{"formula": "Pd3Sb", "sg": "Pm-3m", "case": "(100) surface plane", "xc": "an ML model of the study of adsorption in HSE06 (starting from r2SCAN's structures)", "HSE06 ΔE_ads(H) [eV]": -0.45}
{"formula": "melt-quenched amorphous Nb0.58Zr0.42O2.29", "xc": "ML-r2SCAN+rVV10", "remark": "a learned potential made the glass", "formation energy [eV atom⁻¹]": -3.16}
{"formula": "orthorhombic AlGaN2(100) [wurtzite (11-20)] contacted by fcc Cu(110)", "xc": "ML-r2SCAN+rVV10 with HSE06 band edges", "remark": "this method failed a lab check", "Schottky barrier to the conduction band [eV]": 2.06}
{"formula": "In0.1875Al0.8125Sb/GaAs0.5625Sb0.4375 on GaAs(001)", "xc": "ML-HSE06 with spin–orbit coupling", "remark": "this method failed a lab check", "band offset VBM(In0.1875Al0.8125Sb) − VBM(GaAs0.5625Sb0.4375) [eV]": 0.27}
{"formula": "Pa2Tl6Hg3Te6S4", "sg": "C2/c", "xc": "ML-r2SCAN+rVV10", "average electron effective mass [m0]": 3.4}
{"formula": "KNa2TmBi2Se3S3", "sg": "Cm", "xc": "ML-r2SCAN+rVV10", "remark": "without LO-TO splitting", "ω_max(Γ) [cm⁻¹]": 265}
{"formula": "P6/mmm NdGa2(10-11) on F-43m HfPdSn(100)", "xc": "ML-r2SCAN+rVV10 with HSE06 band edges", "remark": "this method failed a lab check; 4f levels left out", "Schottky barrier to the conduction band [eV]": 0.17}
{"formula": "La6Hf3Sn2B18C2", "sg": "Cmm2", "xc": "ML-r2SCAN+rVV10", "modulus of rigidity (G) [GPa]": 118}
{"formula": "Na3Al6P8", "sg": "P-3m1", "xc": "ML-r2SCAN", "E_f [eV atom⁻¹]": -0.62}
{"formula": "KAg(NO2)2", "sg": "Fdd2", "xc": "ML-r2SCAN", "remark": "without LO-TO splitting", "ω_max(Γ) [cm⁻¹]": 1388}
{"formula": "cubic RbF(100)/rhombohedral Y6WO12(01-12) interface", "xc": "ML-r2SCAN+rVV10 with HSE06 band edges", "band offset VBM(RbF) − VBM(Y6WO12) [eV]": -2.69}
{"formula": "MgAl2Te4", "sg": "I-4", "case": "(102) surface", "xc": "ML-r2SCAN+rVV10", "surface energy [J m⁻²]": 0.56}
{"formula": "chalcopyrite BeGeP2", "case": "substitutional Sb on the Ge site (SbGe)", "xc": "ML-HSE06", "remark": "further charges may be stable", "E(0/−) - E_VBM [eV]": 1.80}
{"formula": "Bi(0001)/BaSO4(001) stack", "xc": "ML-r2SCAN+rVV10", "remark": "this method failed a lab check", "work of separation W_sep [J m⁻²]": 0.22}
{"formula": "CoGe2Sb3", "sg": "Cc", "case": "(110) surface plane", "xc": "ML-PBEsol", "surface energy [J m⁻²]": 0.74}
{"formula": "stack of two BiOI monolayers", "xc": "ML-r2SCAN+rVV10", "remark": "this method failed a lab check", "ideal work of separation [J m⁻²]": 0.270}
{"formula": "Ba2Sr2Pd3Au", "sg": "P21", "xc": "ML-r2SCAN", "predicted band-gap energy [eV]": 0.00}
{"formula": "Ga(010)/KBr(001) stack", "xc": "ML-r2SCAN+rVV10 with HSE06 band edges", "Schottky barrier to the conduction band [eV]": 3.09}
{"formula": "BiAg2AsS4", "sg": "Cm", "xc": "ML-r2SCAN+D4", "modulus of rigidity (G) [GPa]": 13.6}
{"formula": "Sc3FeC4 on top of SiGe(110)", "xc": "ML-r2SCAN", "interface energy per unit area [J m⁻²]": 0.27}
{"formula": "CaAgAu2", "sg": "Cmcm", "case": "(001) surface", "xc": "ML-r2SCAN", "electron work function [eV]": 3.89}
{"formula": "Cs3BiV2O8", "sg": "P-3m1", "xc": "ML-r2SCAN", "hole effective mass m_p* [m0]": 4.9}
{"formula": "Hf7SiN8", "sg": "Pmm2", "case": "(001) surface plane", "xc": "ML-RPBE", "RPBE-calculated adsorption energy E_ads for CO [eV]": -0.94}
{"formula": "stack of two ZrTeS monolayers", "xc": "ML-r2SCAN+rVV10", "remark": "this method failed a lab check", "ideal work of separation [J m⁻²]": 0.283}
{"formula": "aluminum tantalate", "sg": "Pbcn", "case": "H interstitial (H_i)", "xc": "an ML model of the study of a defect (r2SCAN, against HSE06's band edges, with one trapped carrier's self-interaction removed)", "remark": "further charges may be stable", "defect formation energy at mid-gap under the most favorable growth conditions [eV]": 0.13}
{"formula": "PdTi3", "sg": "Pmmn", "case": "(100) surface plane", "xc": "ML-r2SCAN", "surface energy [J m⁻²]": 2.00}
{"formula": "RhSb2", "sg": "P21/c", "case": "S on Sb's site", "xc": "ML-HSE06", "remark": "further charges may be stable", "E(+/0) - E_VBM [eV]": 0.16}
{"formula": "TeSn2", "sg": "Cmmm", "case": "(131) surface plane", "xc": "ML-r2SCAN", "surface energy [J m⁻²]": 0.26}
{"formula": "CdSb2", "sg": "P41212", "xc": "ML-HSE06", "predicted band-gap energy [eV]": 1.19}
{"formula": "LiYBi2", "sg": "P4/nmm", "case": "(100) surface plane", "xc": "ML-r2SCAN", "surface energy [J m⁻²]": 0.69}
{"formula": "Dy2B4S9", "sg": "P-1", "xc": "ML-HSE06", "optical dielectric constant": 5.75}
{"formula": "Na2InSn2Cl7", "sg": "Imm2", "xc": "ML-r2SCAN+rVV10", "average electron effective mass [m0]": 0.59}